Values estimated by a neural network for known or invented materials:

With ML-r²SCAN, we obtain for TiSi3C4(11-20) in No. 160 a surface formation energy of 2.73 J m-2. With ML-r²SCAN, we obtain for CsC7Bi3(20-21) in No. 174 a surface formation energy of 0.39 J m-2. Calculations on MgYGaO4(0 1 1) in No. 62 with ML-r²SCAN yield a surface formation energy of 1.37 J m-2. With ML-r²SCAN, we obtain for the (110) surface of ZnScSbS4 in Imma a surface formation energy of 0.37 J m-2. With ML-r²SCAN, we obtain for Ti3BiN(1 3 0) in No. 63 a surface formation energy of 0.98 J m-2. With ML-r²SCAN, we obtain for the (114) surface of Ca3B2N4 in Immm a surface formation energy of 1.00 J m-2. With ML-r²SCAN, we obtain for Al2SnSe(2 1 1) in No. 122 a surface formation energy of 0.61 J m-2. With ML-r²SCAN, we obtain for Na4K2Cu4PTe7(7 1 0) in No. 20 a surface formation energy of 0.24 J m-2. With ML-r²SCAN, we obtain for NbMgGe(1 1 0) in No. 43 a surface formation energy of 1.47 J m-2. With ML-LDA, we obtain for the (10-10) surface of Sc3Ta3In2 in P63/mmc a surface formation energy of 1.70 J m-2. With ML-r²SCAN, we obtain for the (130) surface of SrGa2O4 in Cmcm a surface formation energy of 0.72 J m-2. With ML-r2SCAN+rVV10, we obtain for the (110) surface of Cs2Pt3 in Cmc21 a surface formation energy of 0.44 J m-2.